ML estimates for materials that may not exist (not calculations):

We ran ML-r2SCAN meta-GGA on ScCoAgBRh (I-4) and found that its plasma frequency is 2.57 eV.
When a Hf<sub>2</sub>CeN<sub>4</sub>(001) slab (Pnma, #62) is calculated with ML-r2SCAN meta-GGA, the valence band maximum below the vacuum level is 4.52 eV.
We ran ML-HSE06+SOC on the InAs/GaAsSb (Sb fraction 0.6875) interface grown on GaSb(001) (remark: this method failed a lab check) and found that its CBM of GaAs<sub>0.3125</sub>Sb<sub>0.6875</sub> relative to InAs is 0.53 eV.
When P6<sub>3</sub>/mmc Cr<sub>2</sub>AlC(0001)/Fm-3m Co<sub>2</sub>MnSi(110) is calculated with ML-r²SCAN+rVV10 (remark: this method failed a lab check), the work of separation per unit area is 5.19 J/m2.
We ran ML-r2SCAN meta-GGA on a C<sub>5</sub>Co<sub>4</sub>(211) slab (I-43m, #217) and found that its surface energy σ is 1.47 J/m2.
We ran ML-r2SCAN meta-GGA on CoSi<sub>2</sub> on AlAs(001) and found that its interface energy E<sub>int</sub> is 1.65 J/m2.
We ran ML-r2SCAN meta-GGA on HfIr2Mg (Fm-3m) and found that its formation energy is -0.90 eV/atom.
When Er<sub>5</sub>Si<sub>3</sub> on Si(111), with W segregated at the interface is calculated with ML-r2SCAN meta-GGA, the interface energy E<sub>int</sub> is 0.64 J/m2.